{"compound": "Cr3CN2", "space_group": "Immm", "method": "ML-r2SCAN", "plasma frequency [eV]": 3.36}
{"compound": "melt-quenched amorphous Se-Ge-Sb (33 at.% Ge and 6 at.% Sb, balance Se)", "method": "ML-r²SCAN+rVV10", "remark": "a learned potential made the glass", "formation energy [eV/atom]": -0.18}
{"compound": "CaMgC2O6", "space_group": "#148", "method": "ML-r2SCAN", "remark": "without LO-TO splitting", "top optical phonon [cm-1]": 1439}
{"compound": "Li2CuAuO2", "space_group": "Fmmm", "system": "(010) surface", "method": "ML-r2SCAN", "surface energy [J/m2]": 0.48}
{"compound": "Ge2AlS3", "space_group": "#12", "method": "ML-r²SCAN+D4", "mean lattice thermal conductivity with one isotope of each element at 300 K by the Boltzmann equation in r2SCAN [W/(m K)]": 6.0}
{"compound": "melt-quenched amorphous aluminum hafnium titanium oxide (Al0.51Hf0.41Ti0.08O1.745)", "method": "ML-r2SCAN", "remark": "a learned potential made the glass", "static dielectric constant": 14.2}
{"compound": "TiS2 (titanium sulfide)", "space_group": "#166", "system": "interstitial Ti (Ti_i), at the defect's most favorable μ limit", "method": "ML-r²SCAN+rVV10 with HSE06 band edges", "remark": "further charges may be stable", "formation energy with Fermi level in mid gap [eV]": -0.13}
{"compound": "Cd2Br3Cl3", "space_group": "C2", "system": "(11-2) surface", "method": "ML-r2SCAN", "surface energy [J/m2]": 0.13}
{"compound": "BaMoTa2O8", "space_group": "#2", "system": "vacancy-mediated Ba self-diffusion, ion charge: 2, path: the easiest", "method": "ML-r²SCAN+U on a learned potential's paths", "migration barrier [eV]": 2.01}
{"compound": "Ni3Fe–HfO2 interface", "method": "ML-r2SCAN", "remark": "a learned potential made the glass", "unrelaxed work of separation [J/m²]": 1.99}
{"compound": "LuTaO4 (lutetium tantalum oxide)", "space_group": "#13", "system": "Na at an interstitial site (Na_i)", "method": "an ML model of the study of a defect (r²SCAN, against HSE06's band edges, with one trapped carrier's self-interaction removed)", "remark": "further charges may be stable", "defect's formation energy in mid-gap, under the growth that favours it [eV]": 1.31}
{"compound": "melt-quenched amorphous Ge-Se-Sb-Si (30 at.% Se, 20 at.% Sb and 6 at.% Si, balance Ge)", "method": "ML-r²SCAN+D3", "remark": "a learned potential made the glass", "predicted gap without tail states [eV]": 1.17}
{"compound": "Hf2Sb2H", "space_group": "P-4m2", "method": "ML-r2SCAN", "bulk modulus [GPa]": 97}
{"compound": "NbZr–Al2O3 interface, with 7 O/nm² at the interface", "method": "ML-r2SCAN", "remark": "a learned potential made the glass; this method failed a lab check", "effective work function [eV]": 3.66}
{"compound": "POCl3", "space_group": "#62", "method": "ML-r²SCAN+rVV10", "shear modulus [GPa]": 5.4}
{"compound": "Au(111) bonded to La2SiO5(100) (X1 oxyorthosilicate type)", "method": "ML-r²SCAN+rVV10 with HSE06 band edges", "electron barrier [eV]": 3.83}
{"compound": "1L-BiOCl/ZrSiSe interface", "method": "ML-r²SCAN+rVV10", "unrelaxed work of separation [J/m²]": 0.22}
{"compound": "junction between KSb0.5Ta0.5O3 and PbZrO3, (001) orientation, at the in-plane lattice constant of SrTiO3", "method": "an ML model of a dielectric-dependent hybrid + SOC", "remark": "this method failed a lab check", "hole barrier from the first layer into the second [eV]": -1.53}
{"compound": "P63/mmc Mg(0001) on P-3m1 SrMg2Sb2(0001)", "method": "ML-r²SCAN+rVV10", "remark": "this method failed a lab check", "work of separation [J/m²]": 0.74}
{"compound": "ZnSi–ZrO2 interface", "method": "ML-r2SCAN", "remark": "a learned potential made the glass", "unrelaxed work of separation [J/m²]": 1.40}
{"compound": "SmPaO4 (samarium protactinium oxide)", "space_group": "#141", "method": "ML-r2SCAN", "remark": "4f levels left out", "predicted band gap [eV]": 3.22}
{"compound": "Ti5Ir3Pb6O20", "space_group": "C2/m", "method": "ML-HSE06", "predicted band gap [eV]": 0.04}
{"compound": "intermetallic MgHf2Pd3", "space_group": "#62", "method": "ML-r²SCAN, from the Fermi surface", "mean plasma frequency [eV]": 3.12}
{"compound": "melt-quenched amorphous SiScON (31.7 at.% Si, 4.7 at.% Sc, 49.6 at.% O and 14 at.% N)", "method": "ML-r2SCAN", "remark": "a learned potential made the glass", "formation energy [eV/atom]": -2.52}